Estimates, from a fitted model

For each compound: ML-estimated forbidden gap [eV]; ML-estimated melting point [K]; ML-estimated bulk modulus [GPa]; ML-estimated static dielectric constant
Ga<sub>0.7</sub>In<sub>0.3</sub>Se = 1.70, 1034, 31.9, 11.5
MnAgSnO<sub>4</sub> = 1.83, 1423, 134, 12.2
NaNb0.2Ta0.8O3 = 3.73, 1725, 139, 95
orthorhombic AgCr<sub>0.6</sub>Ga<sub>0.4</sub>ZrS<sub>4</sub> (#74) = 1.33, 1398, 79, 17.4
Sr<sub>3.96</sub>Ca<sub>0.04</sub>PtTi<sub>3</sub>O<sub>12</sub> = 2.39, 1923, 158, 55
Ga1.14Fe0.86O3 = 2.37, 1752, 207, 15.6
monoclinic Sr<sub>2</sub>CaMo<sub>0.99</sub>S<sub>0.01</sub>O<sub>6</sub> (#14) = 2.69, 2280, 122, 20.0
trigonal Sr<sub>0.04</sub>CaZn<sub>1.96</sub>N<sub>2</sub> (#164) = 1.91, 1636, 128, 20.5
KAlSe<sub>6</sub>Sn<sub>2</sub> = 2.05, 939, 21.2, 11.9
Sr<sub>2</sub>Zn<sub>0.34</sub>Ni<sub>0.66</sub>SeO<sub>6</sub> = 3.69, 1555, 117, 12.4
SnTe<sub>0.996</sub>I<sub>0.004</sub> = 0.23, 1072, 37.9, 164
CoFS = 1.92, 1153, 77, 8.5
tetragonal Eu<sub>2</sub>NiO<sub>4</sub> (#139) = 2.49, 1910, 148, 16.8
Co2.62Ni0.38O4 = 1.33, 1754, 213, 11.0
CdIn<sub>2</sub>Hg<sub>2</sub>Se<sub>6</sub> = 1.19, 1077, 34.1, 14.1
CsLaSiS<sub>4</sub> = 4.03, 1390, 24.3, 10.7
Bi<sub>3</sub>SbS<sub>7</sub> = 1.29, 948, 33.2, 80
Nb<sub>3</sub>S<sub>2</sub>NO<sub>11</sub> = 3.10, 1063, 54, 17.4
CuGaBr4 = 3.47, 563, 16.8, 5.6
FeBiO<sub>2</sub>Br = 1.90, 1151, 52, 19.5
BaCuCl4 = 2.57, 871, 26.8, 7.4
CoZn<sub>2</sub>O<sub>3</sub> = 3.00, 1773, 153, 12.2
Cs2P2Mn0.03Pd0.97Se6 = 1.54, 823, 14.8, 8.3
SiFe2F6 = 4.79, 990, 63, 5.9